Machine-learning estimates, not calculations

With ML-HSE06, we obtain for zinc replacing yttrium complexed with germanium replacing yttrium in cubic Y2O3 an E_bind ((Ge_Y–Zn_Y)^{+2} formed from Ge_Y^{+1} + Zn_Y^{+1}, isolated defects minus complex) of 0.65 eV.
With ML-HSE06, we obtain for titanium replacing scandium complexed with iron replacing scandium in cubic Sc2O3 (space group No. 206) (remark: shallow levels aren't counted) a transition level ε(0/+1) measured from the VBM of 2.9 eV.